## a-La0.8Al0.2O1.29N0.14/single-layer MoS2 insulator-semiconductor interface
ML-r2SCAN with hybrid band edges results
remark: a learned potential made the glass; this method failed a lab check
conduction band lineup (La0.8Al0.2O1.29N0.14 measured from MoS2): 3.20 eV

## Th7TiO16 in P1
ML-r2SCAN results
κ_L (avg., isotopically pure, 300 K, r2SCAN-BTE): 4.0 W/(m K)

## cubic Mg3Zn20P6 (111) surface in #225
ML-r2SCAN results
adsorption energy E_ads of S at the r2SCAN level: -1.42 eV

## amorphous Al76Si12Y10Sc2 oxide
ML-r2SCAN results
remark: a learned potential made the glass
formation energy per atom: -3.18 eV/atom

## rhombohedral BiMg2Sc3S8 in #166
ML-r2SCAN results
heat of formation: -1.72 eV/atom

## amorphous Zr0.6Mg0.4O1.6 on Si
ML-r2SCAN with hybrid band edges results
remark: a learned potential made the glass; this method failed a lab check
conduction band lineup (Zr0.6Mg0.4O1.6 measured from Si): 1.47 eV

## monoclinic SrPdO3 in #15
ML-r2SCAN+rVV10 results
compression modulus: 103 GPa

## CaMg2As2 in P-3m1, Ca vacancy
ML-r2SCAN+rVV10 with HSE06 band edges results
remark: further charges may be stable
(-1/0) defect level above the top of the valence band: 0.00 eV

## triclinic Mn23FeO32 in #2, oxygen-site fluorine
ML-r2SCAN with HSE06 band edges results
remark: further charges may be stable
(-1/0) defect level above the top of the valence band: 1.91 eV

## amorphous As80Sr20 oxynitride with 32% N
an ML model of a learned potential results
mass density (ρ): 4.18 g/cm^3

## 76.5SiO2·23.5La2O3 glass
an ML model of a learned potential results
mass density (ρ): 3.95 g/cm^3

## rhombohedral KSc3Te4 (10-14) surface in #166
ML-r2SCAN results
work function φ: 3.25 eV